{"compound": "Ba5(BO3)3Br", "space_group": "C222_1", "method": "ML-r²SCAN", "refractive index": 1.77}
{"compound": "K2Sr2(CO3)3", "space_group": "R3", "method": "ML-HSE06", "refractive index": 1.541}
{"compound": "K3SmSiP2O10", "space_group": "C2", "method": "ML-r²SCAN", "refractive index": 1.607}
{"compound": "SrTi2O5", "space_group": "P-1", "method": "ML-r²SCAN", "refractive index": 2.16}
{"compound": "ZrP2O7", "space_group": "P2_12_12_1", "method": "ML-r2SCAN, of the electrons alone, at long wavelengths", "refractive index": 1.667}
{"compound": "CuAl2RhO6", "space_group": "R3", "method": "ML-HSE06", "refractive index": 3.37}
{"compound": "Ba4Si8Se5O15", "space_group": "R3", "method": "ML-HSE06", "refractive index": 1.75}
{"compound": "Sr5(PO4)3Br", "space_group": "P6_3/m", "method": "ML-HSE06", "refractive index": 1.67}
{"compound": "Li2CuTe2O8", "space_group": "P-1", "method": "ML-HSE06", "refractive index": 1.88}
{"compound": "Lu4HfTi2O12", "space_group": "P2_1", "method": "ML-r²SCAN", "refractive index": 2.15}
{"compound": "BaCaPdF6", "space_group": "Aea2", "method": "ML-r²SCAN", "refractive index": 1.570}
{"compound": "FrLi3P3IrF24", "space_group": "Pn-3", "method": "ML-HSE06", "refractive index": 1.421}
{"compound": "CuGa4O7", "space_group": "Cmcm", "method": "ML-r2SCAN+U and HSE06", "refractive index": 1.90}
{"compound": "Fr2HgF4", "space_group": "I4/mmm", "method": "ML-r²SCAN", "refractive index": 1.623}
{"compound": "V4Ti3O12", "space_group": "Pc", "method": "ML-r²SCAN", "refractive index": 2.79}
{"compound": "La2Zn2O5", "space_group": "Pnma", "method": "ML-HSE06", "refractive index": 2.02}